Surrogate-model predictions

amorphous 57WO3·32SiO2·11SnO2; ML-r2SCAN+rVV10 (remark: a learned potential made the glass); mean bond length 1.81 Å
amorphous 65.8SrO·24.2Nb2O5·9.9SiO2; ML-r2SCAN+rVV10 (remark: a learned potential made the glass); mean bond length 2.32 Å
amorphous Nb58Mg34Si8 oxide; ML-r2SCAN+rVV10 (remark: a learned potential made the glass); mean bond length 1.97 Å
a-Si44C19N27H10 (ρ = 2.429 g/cm³); ML-r2SCAN+rVV10 (remark: a learned potential made the glass); mean bond length 1.86 Å
amorphous Al59Si35Ni6 oxide; ML-r2SCAN+rVV10 (remark: a learned potential made the glass); mean bond length 1.76 Å
amorphous Si73Cu27 oxynitride with 17% N; ML-r2SCAN+rVV10 (remark: a learned potential made the glass); mean bond length 1.76 Å
a-Sb46Te15S39; ML-r2SCAN+rVV10 (remark: a learned potential made the glass); mean bond length 2.65 Å
amorphous 25.9La2O3·51.9SiO2·22.2B2O3; ML-r2SCAN+rVV10 (remark: a learned potential made the glass); mean bond length 2.05 Å
a-Ge10As2Sb9S79; ML-r2SCAN+rVV10 (remark: a learned potential made the glass); mean bond length 2.24 Å
amorphous Ti55Au45 oxide; ML-r2SCAN+rVV10 (remark: a learned potential made the glass); mean bond length 2.05 Å
amorphous N39C37Ti24 at 2.288 g/cm³; ML-r2SCAN+rVV10 (remark: a learned potential made the glass); mean bond length 1.76 Å
amorphous Si57B27Zr16 oxynitride with 42% N; ML-r2SCAN+rVV10 (remark: a learned potential made the glass); mean bond length 1.73 Å